ML-r2SCAN+rVV10 with HSE06 band edges gives Al(001) on Sr-ended SrSnO3(010) (orthorhombic perovskite structure) an n-type SBH of -0.23 eV.
ML-r2SCAN+rVV10 with HSE06 band edges gives YOF(0001) covered by Zr(0001) an n-type SBH of 1.92 eV.
ML-r2SCAN+rVV10 with HSE06 band edges gives quartz-type GeO2(0001) covered by Cr(110) an n-type SBH of 0.93 eV.
ML-r2SCAN+rVV10 with HSE06 band edges predicts that Al3Sc(111) on Y2Si2O7(111) (thortveitite structure) has an n-type SBH of 1.93 eV.
ML-r2SCAN+rVV10 with HSE06 band edges gives AlF3(11−20) covered by Ni(111) an n-type SBH of 1.97 eV.
ML-r2SCAN+rVV10 with HSE06 band edges gives α-cristobalite-type SiO2(101) covered by CuZn(110) an n-type SBH of 3.99 eV.
ML-r2SCAN+rVV10 with HSE06 band edges gives Hf(0001) on LiGaO2(010) (β-NaFeO2 structure) an n-type SBH of 0.73 eV.
ML-r2SCAN+rVV10 with HSE06 band edges gives BeAl2O4(100) covered by Co(0001) an n-type SBH of 5.12 eV.
ML-r2SCAN+rVV10 with HSE06 band edges predicts that SnO2(110) covered by Al(001) has an n-type SBH of -0.54 eV.
ML-r2SCAN+rVV10 with HSE06 band edges predicts that Al(001) on Pb-ended PbTiO3(100) (tetragonal perovskite structure) has an n-type SBH of 0.89 eV.
ML-r2SCAN+rVV10 with HSE06 band edges gives α-cristobalite-type SiO2(101) covered by Co(0001) an n-type SBH of 3.91 eV.
ML-r2SCAN+rVV10 with HSE06 band edges gives KCl(001) covered by Li(110) an n-type SBH of 1.14 eV.
ML-r2SCAN+rVV10 with HSE06 band edges gives YOF(0001) covered by TiN(001) an n-type SBH of 1.46 eV.
ML-r2SCAN+rVV10 with HSE06 band edges gives V2O5(001) covered by Rh(111) an n-type SBH of 0.49 eV.
ML-r2SCAN+rVV10 with HSE06 band edges gives Ta2O5(110) covered by Tl(0001) an n-type SBH of 1.62 eV.
ML-r2SCAN+rVV10 with HSE06 band edges predicts that Rh(001) on BaO(110) (rock salt structure) has an n-type SBH of 1.01 eV.